Machine-learning estimates, not calculations

I4/mcm Co2B(101) on P4/mbm Mo3B2(100) by estimated r2SCAN+rVV10 → work of separation (WoS) 4.6 J/m2